Similarly, the ML-estimated highest phonon frequency of Pb0.28As0.12Ge0.4Al0.2Te is 345 cm⁻¹. Similarly, the ML-estimated highest phonon frequency of Na0.25K0.75F is 238 cm⁻¹.